# Predictions of a model fitted to DFT

With ML-r2SCAN, we obtain for TaNi4As2 in P42/mnm a width of the energy range where the principal components of Re ε differ in sign of 0.000 eV.
Calculations on Tl2NiBi2 in P63mc with ML-r2SCAN yield a width of the energy range where the principal components of Re ε differ in sign of 0.000 eV.
Calculations on CaHf2Ga in Cmcm with ML-r2SCAN yield a width of the energy range where the principal components of Re ε differ in sign of 0.000 eV.
With ML-r2SCAN, we obtain for Mg8Ir2W in P212121 a width of the energy range where the principal components of Re ε differ in sign of 0.000 eV.
With ML-r2SCAN, we obtain for YbPdSb in Pnma a width of the energy range where the principal components of Re ε differ in sign of 0.000 eV.
Calculations on Rh5AgZn6 in Cmmm with ML-r2SCAN yield a width of the energy range where the principal components of Re ε differ in sign of 0.000 eV.
With ML-r2SCAN, we obtain for Zn6PdAu2 in P2/m a width of the energy range where the principal components of Re ε differ in sign of 0.000 eV.
Calculations on La3Mg9Ag2 in Immm with ML-r2SCAN yield a width of the energy range where the principal components of Re ε differ in sign of 0.000 eV.
With ML-r2SCAN, we obtain for Hf4TiGa2 in I4/mcm a width of the energy range where the principal components of Re ε differ in sign of 0.000 eV.
Calculations on La3Si3Ga2 in Cmcm with ML-r2SCAN yield a width of the energy range where the principal components of Re ε differ in sign of 0.000 eV.
Calculations on Li2Rh3B2 in Pbam with ML-r2SCAN yield a width of the energy range where the principal components of Re ε differ in sign of 0.000 eV.
Calculations on Mn3Zn2Al3 in Pmma with ML-r2SCAN yield a width of the energy range where the principal components of Re ε differ in sign of 0.000 eV.
Calculations on Rh2Au2Bi3 in Cmmm with ML-r2SCAN yield a width of the energy range where the principal components of Re ε differ in sign of 0.000 eV.
Calculations on Ca2ScPd2Rh4Au3 in C2/m with ML-r2SCAN yield a width of the energy range where the principal components of Re ε differ in sign of 0.000 eV.
Calculations on Ba2SrAs4Pt2 in Immm with ML-r2SCAN yield a width of the energy range where the principal components of Re ε differ in sign of 0.009 eV.
Calculations on RbMg8Al2In19Ni2 in P-42m with ML-r2SCAN yield a width of the energy range where the principal components of Re ε differ in sign of 0.000 eV.
Calculations on HfTaCu2Ga2 in P321 with ML-r2SCAN yield a width of the energy range where the principal components of Re ε differ in sign of 0.000 eV.
Calculations on LaNi2B2 in C2/c with ML-r2SCAN yield a width of the energy range where the principal components of Re ε differ in sign of 0.000 eV.
With ML-r2SCAN, we obtain for Mg12NiIn3 in P4/mmm a width of the energy range where the principal components of Re ε differ in sign of 0.000 eV.
Calculations on LaIrPtAg2 in P4/nmm with ML-r2SCAN yield a width of the energy range where the principal components of Re ε differ in sign of 0.000 eV.
Calculations on Y4PdRu2Al in R-3m with ML-r2SCAN yield a width of the energy range where the principal components of Re ε differ in sign of 0.000 eV.
With ML-r²SCAN+rVV10, we obtain for Ba3Mg2Zn2As4 in P-3m1 a width of the energy range where the principal components of Re ε differ in sign of 0.078 eV.
Calculations on Mg2Pt in Pnma with ML-r2SCAN yield a width of the energy range where the principal components of Re ε differ in sign of 0.000 eV.
With ML-r2SCAN, we obtain for Mg4Zn in I4/mmm a width of the energy range where the principal components of Re ε differ in sign of 0.000 eV.
Calculations on TaAs4 in R3m with ML-r2SCAN yield a width of the energy range where the principal components of Re ε differ in sign of 0.000 eV.
Calculations on Y2Ba3Ru2 in C2/m with ML-r2SCAN yield a width of the energy range where the principal components of Re ε differ in sign of 0.000 eV.
Calculations on La4Sc2Ag3Ge8Rh3 in P-4m2 with ML-r2SCAN yield a width of the energy range where the principal components of Re ε differ in sign of 0.000 eV.
Calculations on CoNi2P4Se12 in R-3m with ML-r2SCAN yield a width of the energy range where the principal components of Re ε differ in sign of 0.000 eV.
Calculations on SrIrGe2 in R-3m with ML-r2SCAN yield a width of the energy range where the principal components of Re ε differ in sign of 0.000 eV.
With ML-r2SCAN, we obtain for La2AlRe2Si3 in Pm a width of the energy range where the principal components of Re ε differ in sign of 0.000 eV.
Calculations on SrIrGa6 in P4/mmm with ML-r2SCAN yield a width of the energy range where the principal components of Re ε differ in sign of 0.000 eV.
Calculations on Zr6Sc12Sn2GePd15 in R-3m with ML-r2SCAN yield a width of the energy range where the principal components of Re ε differ in sign of 0.000 eV.